Machine-learning estimates for possibly hypothetical materials.

When the La0.5Y0.5ScO3–La0.5Y0.5GaO3 heterointerface on SrHf0.25Ti0.75O3(001) is calculated with an ML model of a dielectric-dependent hybrid+SOC (remark: this method failed a lab check), the conduction band offset of La0.5Y0.5GaO3 with respect to La0.5Y0.5ScO3 is -0.64 eV.

When the Ba0.5Ca0.5Hf0.25Sn0.75O3–BaTiO3 heterointerface on KTa0.25Nb0.75O3(001) is calculated with an ML model of a dielectric-dependent hybrid+SOC (remark: this method failed a lab check), the conduction band offset of BaTiO3 with respect to Ba0.5Ca0.5Hf0.25Sn0.75O3 is -1.11 eV.